two-layer HfZrSe4 by ML-r2SCAN+rVV10 (remark: this method failed a lab check) => energy per unit area required to separate the layers 0.285 J/m^2
two-layer Ti2SiAsTe2 by ML-r2SCAN+rVV10 (remark: this method failed a lab check) => energy per unit area required to separate the layers 0.403 J/m^2
two-layer CrRb2S4 by ML-r2SCAN+rVV10 (remark: this method failed a lab check) => energy per unit area required to separate the layers 0.248 J/m^2
bilayer ZrRhBr (space group 59) by ML-r2SCAN+rVV10 (remark: this method failed a lab check) => energy per unit area required to separate the layers 0.284 J/m^2